A machine-learned model estimated all of the following values to approximate the stated functional; they are not calculations or measurements. Some random noise has been added.

Property: interfacial dopant segregation energy; system: Re on Si(110) with a single N interstitial at the interface (remark: an idealized interface); estimated r2SCAN meta-GGA value: about -2.5 eV.
In estimated r2SCAN meta-GGA, the segregation energy associated with an extra Ag atom between lattice sites at the W/Si(110) interface (remark: an idealized interface) is -2.4 eV.
When an overlayer of Hf(0001) on Hf-terminated aluminium diboride-type HfB2(0001) with Si at an areal density of 6.7 nm^-2 at the buried interface (remark: not checked against measurements) is treated with estimated r2SCAN meta-GGA, the relaxed work of adhesion is 3.8 J m⁻².
Next is a film of Bi(0001) on niobium monoxide-type NbO(110) with O at a dose of 6.0e14 cm^-2 at the interface (remark: not checked against measurements), where estimated r2SCAN meta-GGA puts the work of adhesion (energy per area to part the interface into relaxed surfaces, leaving the impurity where the energy is lower) at about 0.3 J m⁻².
If you need the Eb for neutral defects (isolated defects minus complex) for a complex of an interstitial H atom and an interstitial Li atom (Hᵢ–Liᵢ) in Si-I, estimated HSE06 hybrid DFT gives 0.62 eV.
The predicted dopant segregation energy (positive if the dopant prefers the semiconductor interior to every interface site) for interstitial W sitting between the PdH film and the Si(111) surface (remark: an idealized interface), using estimated r2SCAN meta-GGA, is -2.7 eV.
Based on estimated HSE06 hybrid DFT, the binding energy of the complex (energy released on pairing) for neutral pair from neutral constituents for interstitial Cu neighboring interstitial Nb in cubic yttria is estimated at 0.5 eV.
Checked the estimated HSE06 hybrid DFT E_bind for neutral defects (> 0 is attractive) for the V_{O}-P_{Ge} associate in rutile GeO₂ (P4₂/mnm) and got about -0.2 eV.
Our estimated r2SCAN meta-GGA estimate of the interface segregation energy for Mg at a site normally held by Si at an interface site in the Ti/Si(110) stack (remark: an idealized interface) is about -2.85 eV.
Using estimated r2SCAN+rVV10, we find that the relaxed work of separation (impurity left on the energetically preferred surface) for an overlayer of Cr(110) on Pb-terminated tetragonal perovskite-type PbTiO3(100) with O at 0.81 monolayer coverage at the buried interface (remark: this method failed a lab check: a work of adhesion's change between two substrates) is about 0.8 J m⁻².
The estimated r2SCAN meta-GGA functional places the work of separation after relaxation for the Sn(100)/TaN(10-11) (ε-TaN type) boundary decorated with Cr at an areal density of 9.0 nm^-2 (remark: not checked against measurements) at 2.5 J m⁻².
In estimated HSE06 hybrid DFT, the pairing energy for neutral pair from neutral constituents (isolated defects minus complex) associated with the O–Te complex (O$_\text{i}$–Te$_\text{O}$) in theta-alumina is -0.9 eV.
